Machine-learning estimates (not first-principles results):

ML-DFT-r2SCAN predicts that N8Ga2Si (space group C2/m) has a κ_min of 1.24 W m⁻¹ K⁻¹.

ML-DFT-r2SCAN gives ScNi9Zn2 (space group P4/mmm) (remark: probably metallic, and in good metals electrons carry most of the heat) a κ_min of 1.32 W m⁻¹ K⁻¹.

ML-DFT-r2SCAN predicts that Zr12Sc6Nb3In2Pd30 (space group R-3m) (remark: probably metallic, and in good metals electrons carry most of the heat) has a κ_min of 0.796 W m⁻¹ K⁻¹.

ML-DFT-r2SCAN gives intermetallic Ni3Hf7 (space group C2/m) (remark: probably metallic, and in good metals electrons carry most of the heat) a κ_min of 0.614 W m⁻¹ K⁻¹.

ML-DFT-r2SCAN predicts that intermetallic Pd2CuAl (space group P4/mmm) (remark: probably metallic, and in good metals electrons carry most of the heat) has a κ_min of 1.08 W m⁻¹ K⁻¹.

ML-r2SCAN+U gives MgV4O10 (magnesium vanadium oxide) (space group Pmm2) a κ_min of 1.21 W m⁻¹ K⁻¹.

ML-r2SCAN+rVV10 gives AgIn5S8 (silver indium sulfide) (space group C2) a κ_min of 0.479 W m⁻¹ K⁻¹.

ML-DFT-r2SCAN gives Y4Mg3Zr (space group P4/mmm) (remark: probably metallic, and in good metals electrons carry most of the heat) a κ_min of 0.591 W m⁻¹ K⁻¹.

ML-DFT-r2SCAN gives Ca4Al3Si (space group Pmm2) (remark: probably metallic, and in good metals electrons carry most of the heat) a κ_min of 0.794 W m⁻¹ K⁻¹.

ML-DFT-r2SCAN gives Sc4SeGe2 (space group I4/mmm) (remark: probably metallic, and in good metals electrons carry most of the heat) a κ_min of 0.90 W m⁻¹ K⁻¹.

ML-DFT-r2SCAN predicts that Li3Sc3BiH3O10 (space group P4/mmm) has a κ_min of 1.61 W m⁻¹ K⁻¹.

ML-r2SCAN+rVV10 gives defect chalcopyrite ZnAl2Te4 a κ_min of 0.456 W m⁻¹ K⁻¹.

ML-DFT-r2SCAN predicts that V6SiC3 (space group P21/m) (remark: probably metallic, and in good metals electrons carry most of the heat) has a κ_min of 2.02 W m⁻¹ K⁻¹.

ML-DFT-r2SCAN predicts that intermetallic Ni3Mo2Co (space group P4/mmm) (remark: probably metallic, and in good metals electrons carry most of the heat) has a κ_min of 1.34 W m⁻¹ K⁻¹.

ML-DFT-r2SCAN gives intermetallic ScPt (space group Pm-3m) (remark: probably metallic, and in good metals electrons carry most of the heat) a κ_min of 0.663 W m⁻¹ K⁻¹.

ML-DFT-r2SCAN predicts that intermetallic La2YMg3 (space group P4/mmm) (remark: probably metallic, and in good metals electrons carry most of the heat) has a κ_min of 0.485 W m⁻¹ K⁻¹.

ML-r2SCAN+U predicts that BaBiFeO5 (barium bismuth iron oxide) (space group P21/c) has a κ_min of 0.774 W m⁻¹ K⁻¹.

ML-r2SCAN+rVV10 predicts that AgIn3Te5 (space group P1) has a κ_min of 0.312 W m⁻¹ K⁻¹.

ML-DFT-r2SCAN predicts that Zr4As3 (space group I-43d) (remark: probably metallic, and in good metals electrons carry most of the heat) has a κ_min of 0.89 W m⁻¹ K⁻¹.

ML-r2SCAN+rVV10 predicts that C22H26Cl2N2O2 (space group P-1) has a κ_min of 0.97 W m⁻¹ K⁻¹.

ML-DFT-r2SCAN gives Ti3CrGa2N2 (titanium chromium gallium nitride) (space group P3m1) (remark: probably metallic, and in good metals electrons carry most of the heat) a κ_min of 1.65 W m⁻¹ K⁻¹.

ML-r2SCAN+rVV10 predicts that La3Zn3Ga2 (space group Cmcm) (remark: probably metallic, and in good metals electrons carry most of the heat) has a κ_min of 0.557 W m⁻¹ K⁻¹.

ML-r2SCAN+rVV10 gives Ti8VFeTe14 (titanium vanadium iron telluride) (space group I4/mmm) (remark: probably metallic, and in good metals electrons carry most of the heat) a κ_min of 0.581 W m⁻¹ K⁻¹.

ML-r2SCAN+rVV10 gives CrPSeO3 (space group C2/m) a κ_min of 1.09 W m⁻¹ K⁻¹.